Estimates, from a fitted model

Columns: ML-estimated modulus of compression [GPa]; ML-estimated linear thermal expansion coefficient [ppm/°C]; ML-estimated Debye temperature Θ_D [K]; ML-estimated thermal conductivity [W/mK]; ML-estimated formation enthalpy [eV per atom]
CuNiW2 is 250 8.1 358 32.9 0.06
I-4 Lu2HgSe4 is 58 8.2 167 1.10 -1.48
BaFe2LaS6 is 57 14.7 282 1.14 -1.45
Ba2HN4Re is 66 14.1 256 2.78 -0.83
As6CdS10 is 19 19.8 213 1.18 -0.23
Ba2NaCaCl7 is 29 28.6 225 0.88 -2.75
Al2Ge is 71 14.9 375 41.3 -0.06
Sr2NbH4F13 is 33 20.3 298 1.27 -2.94
Au0.12Pd0.88Te2 is 62 13.8 207 14.8 -0.28
RbSn2F5 is 20 27.9 203 0.86 -2.52
Zn4Ge2S7(SH)2 is 38 9.0 290 2.39 -0.67
P63/mmc AlHo3N2 is 120 10.2 396 14.9 -1.44
CoFeO3 is 220 9.1 579 11.1 -1.52
Pbca Sr2Al2O5 is 110 9.3 485 2.65 -3.39
Fm-3m NbO7Yb3 is 160 8.8 415 1.73 -3.54
Ca2GaNi2 is 64 16.7 309 19.7 -0.37
Er2Se7Ti2 is 60 14.0 230 0.82 -1.58
Zn3Al1.87Cr0.13Si6O18 is 150 1.4 628 5.4 -2.93
N7Sn4SrYb is 150 7.4 434 6.7 -0.50
I41/amd CePS4 is 45 11.9 274 1.77 -1.31
Sr3Al2Ge3O12 is 140 7.4 569 4.13 -2.90
Hf0.1Nb0.9N1.06 is 300 7.1 567 14.1 -1.29
O4PTa is 78 8.4 399 3.85 -2.78
Ce2Co3Cr6O15 is 190 8.7 521 4.59 -2.45
ZnGa2H4O2F8 is 47 17.1 410 2.57 -2.27
Rb2MnI4 is 12 32.3 108 0.70 -1.33
Ga0.88Fe2.12O4 is 180 8.9 520 7.2 -1.81
Rb2FeBr4 is 16 29.3 146 0.81 -1.55
Fe1.7Al0.3O3 is 210 9.1 607 7.6 -1.96
O7SnV2 is 50 -0.9 379 5.4 -2.19
Ag3CrO7Rb3S is 47 21.1 228 0.76 -1.52
BiLaTe3 is 40 14.9 171 0.80 -0.94